Formula; Symmetry; Functional; K0 [GPa]
Rb2SrSnB6O13; #10; ML-r²SCAN; 52
Y20Ga3SnTe16; #29; ML-r2SCAN+rVV10; 63
BaIrAl2In; #174; ML-r²SCAN; 62
MnSc3O6; #190; ML-r2SCAN+rVV10; 184
La2BiO2; #67; ML-r²SCAN; 63
Nb6Cu6Pd3Rh7; #12; ML-r²SCAN; 218
CoCr31O48; P1; ML-r²SCAN; 231
NH4NaMnP2O7·3H2O; Cc; ML-r2SCAN+rVV10; 48.9